hexagonal SrCuAs in P63/mmc, no. 194
functional: ML-r2SCAN
remark: without LO-TO splitting
highest-frequency Γ mode without LO–TO splitting: 198 cm⁻¹

orthorhombic Hf2Ta10Nb9Mo2 in Cmmm, no. 65
functional: ML-r2SCAN
remark: without LO-TO splitting
highest-frequency Γ mode without LO–TO splitting: 235 cm⁻¹

monoclinic Rb2CrO3 in C2/c, no. 15
functional: ML-r2SCAN
remark: without LO-TO splitting
highest-frequency Γ mode without LO–TO splitting: 821 cm⁻¹

hexagonal BeBi3RhClO6 in P63/mmc, no. 194
functional: ML-r2SCAN
remark: without LO-TO splitting
highest-frequency Γ mode without LO–TO splitting: 823 cm⁻¹

monoclinic DyMgH8Br2N4Cl3 in C2/m, no. 12
functional: ML-r²SCAN+rVV10
remark: without LO-TO splitting
highest-frequency Γ mode without LO–TO splitting: 3638 cm⁻¹

monoclinic AlGa6Bi2N9 in Cc, no. 9
functional: ML-r2SCAN
remark: without LO-TO splitting
highest-frequency Γ mode without LO–TO splitting: 759 cm⁻¹

trigonal TmMgBe2AgS5 in P3m1, no. 156
functional: ML-r²SCAN+rVV10
remark: without LO-TO splitting
highest-frequency Γ mode without LO–TO splitting: 591 cm⁻¹

tetragonal ordered MgSn0.5Si0.5P2 in I-4, no. 82
functional: ML-r2SCAN
remark: without LO-TO splitting
highest-frequency Γ mode without LO–TO splitting: 448 cm⁻¹

monoclinic PbTiGeO6 in P21/c, no. 14
functional: ML-r2SCAN
remark: without LO-TO splitting
highest-frequency Γ mode without LO–TO splitting: 777 cm⁻¹

triclinic Rb2TlGe3F9 in P1, no. 1
functional: ML-r2SCAN
remark: without LO-TO splitting
highest-frequency Γ mode without LO–TO splitting: 575 cm⁻¹

orthorhombic AgScP2S6 in Fdd2, no. 43
functional: ML-r2SCAN
remark: without LO-TO splitting
highest-frequency Γ mode without LO–TO splitting: 594 cm⁻¹

monoclinic La2SiO4(CCl2) in P21/c, no. 14
functional: ML-r2SCAN
remark: without LO-TO splitting
highest-frequency Γ mode without LO–TO splitting: 1883 cm⁻¹

BiFe2GaTe6 in P42/mmc
functional: ML-r²SCAN+rVV10
remark: without LO-TO splitting
highest-frequency Γ mode without LO–TO splitting: 248 cm⁻¹

monoclinic Mg4BePb10S25 in C2, no. 5
functional: ML-r2SCAN
remark: without LO-TO splitting
highest-frequency Γ mode without LO–TO splitting: 490 cm⁻¹

monoclinic Mg3Ni3ReO8 in P21/m, no. 11
functional: ML-r²SCAN+U
remark: without LO-TO splitting
highest-frequency Γ mode without LO–TO splitting: 685 cm⁻¹

CsSmCdTe3 in Cmcm
functional: ML-r²SCAN+rVV10
remark: without LO-TO splitting
highest-frequency Γ mode without LO–TO splitting: 165 cm⁻¹